Approximate values from a learned model for possibly hypothetical materials (not calculations)

Ba3Ge4 in P42/mnm; ML-DFT-r2SCAN; static ε$_{r}$ 25.6
Ru2CO4 in Fd-3m; ML-PBEsol+U; static ε$_{r}$ 16.3
LiScMo$_{3}$O$_{8}$ in P6$_{3}$mc, no. 186; ML-r²SCAN+U and HSE06; static ε$_{r}$ 13.3
LaBiSbI3 in P3; ML-r²SCAN and r²SCAN+rVV10; static ε$_{r}$ 12.9